# A fitted model's guesses for real and hypothetical materials (not first-principles results)

[ML-r²SCAN+rVV10] InN (11-20) [P6_3mc]/RbBr (100) [Fm-3m] stack: shortest interatomic distance across the interface = 2.88 Å